Machine-learning estimates, not calculations

{"compound": "3C-silicon carbide", "system": "F at the Si position next to a Li interstitial (F_Si–Li_i)", "method": "ML-estimated DFT-HSE06", "association energy ((F_Si–Li_i)³⁺ formed from F_Si²⁺ + Li_i⁺, > 0 is attractive) [eV]": -0.04}